Approximate values from a learned model for materials that may not exist (not calculations).

amorphous SiO2–Y2O3–B2O3 (66.7 mol% SiO2, 23.3 mol% Y2O3, 10 mol% B2O3) was studied in ML-r²SCAN+rVV10 (remark: a learned potential made the glass), where its mass density (ρ) equals 3.42 g cm⁻³.

amorphous Si0.53Mg0.47O1.29N0.16 was studied in ML-r²SCAN+rVV10 (remark: a learned potential made the glass), where its mass density (ρ) equals 2.79 g cm⁻³.